Machine-learning estimates for materials that may not exist (not simulated directly)

With ML-r²SCAN, we obtain for V_O^{×} in Tb2Si2O7 (P2_1/c) (O-rich) (remark: 4f moments left out) a change of net moment of 0.00 μB.
Calculations on a neutral Ca vacancy in CaPtB (P213) (Ca-rich) with ML-r²SCAN yield a change of net moment of 0.00 μB.